formula & symmetry & system & functional & surface formation energy [J m-2] \\
\hline
Rb3Zn2F7 & Im-3 & (111) surface & ML-r²SCAN & 0.41 \\
Mg2AlH7 & C2 & (201) surface & ML-r²SCAN & 0.47 \\
Ra$_2$PbTiO$_6$ (radium lead titanium oxide) & Amm2 & (119) surface & ML-r²SCAN & 0.92 \\
intermetallic MgCuZn$_3$ & Cmcm & (110) surface & ML-r²SCAN & 1.03 \\
intermetallic Ga$_2$IrBe & Fm$\bar{3}$m & (331) surface & ML-r²SCAN & 0.71 \\
CuIn$_2$Ge$_2$N$_5$ & R$\bar{3}$m & (10$\bar{1}$7) surface & ML-r2SCAN+rVV10 & 1.40 \\
PdGe2O6 & Pbcn & (110) surface & ML-r²SCAN & 1.43 \\
ScBi$_3$N$_4$ (scandium bismuth nitride) & P$\bar{3}$m1 & (01$\bar{1}$1) surface & ML-r²SCAN & 0.25 \\
Ti2Mo12N & P4mm & (001) surface & ML-r²SCAN & 2.46 \\
LiY2Sc & Fm-3m & (111) surface & ML-r²SCAN & 0.94 \\
La$_3$WN$_3$ (lanthanum tungsten nitride) & P4/nmm & (110) surface & ML-r²SCAN & 0.97 \\
intermetallic HfTiRu$_2$ & P4/mmm & (114) surface & ML-r²SCAN & 2.82 \\
CaZrB4 & P6/mmm & (11-24) surface & ML-r²SCAN & 2.10 \\
intermetallic ScCo$_{15}$Pt$_{40}$ & P1 & (010) surface & ML-r²SCAN & 1.93 \\
intermetallic CeZrIn$_6$ & P4/mmm & (110) surface & ML-r2SCAN+rVV10 & 1.11 \\
SrTi$_3$O$_7$ (strontium titanium oxide) & I$\bar{4}$m2 & (114) surface & ML-r²SCAN & 0.94 \\
Rh₅ZnB₂ & No. 71 & (114)-oriented surface & ML-r²SCAN & 1.91 \\
BVO3 & Pnma & (301) surface & ML-r²SCAN & 1.18 \\
BeMn$_2$S$_3$ (beryllium manganese sulfide) & Cmc2$_1$ & (010) surface & ML-r²SCAN & 0.59 \\
ZrCuIn & P63mc & (10-10) surface & ML-r²SCAN & 1.81 \\
La$_4$YAlN$_2$ (lanthanum yttrium aluminum nitride) & Fmm2 & (010) surface & ML-r²SCAN & 0.74 \\
TaTi$_4$N$_5$ (tantalum titanium nitride) & R$\bar{3}$m & (01$\bar{1}$8) surface & ML-r²SCAN & 1.67 \\
KAuUS$_3$ (potassium gold uranium sulfide) & Cmcm & (010) surface & ML-r²SCAN & 0.31 \\
Yb$_2$CdSe$_4$ (ytterbium cadmium selenide) & Fd$\bar{3}$m & (310) surface & ML-r2SCAN+rVV10 & 0.72 \\